ML estimates for known or invented materials

We ran ML-r²SCAN+rVV10 with HSE06 band edges on pyrochlore Gd2Ti2O7 (110) on orthorhombic RbO (001) (remark: 4f levels left out) and found that its hole barrier from Gd2Ti2O7 into RbO is -3.1 eV.
When Pt3Sn(111) on Li2O(110) (antifluorite structure) is calculated with ML-r²SCAN+rVV10 with HSE06 band edges, the barrier height ΦBn is 4.0 eV.